Estimates, from a fitted model

For each compound: ML-estimated band gap [electron volts]; ML-estimated bulk modulus [gigapascals]; ML-estimated energy of formation [eV/atom]; ML-estimated melting point [K]
NaCeSe₃: 1.6 35.2 -1.55 1163
K₂Ni₃Se₄: 0.8 25.5 -0.71 1153
CsI₀.₇Br₀.₃: 6.1 13.5 -1.90 884
Bi6Se10Au3Br: 0.68 43.7 -0.30 953
Cs₃Bi₂Br₈.₈₂I₀.₁₈: 2.6 12.4 -1.36 926
KCr₃Te₆O₁₇: 2.7 42.5 -1.56 1261
Li₂EuSiO₃.₉₆S₀.₀₄: 3.0 89 -3.00 1616
NaYTe₂O₆: 3.9 40.5 -2.03 1186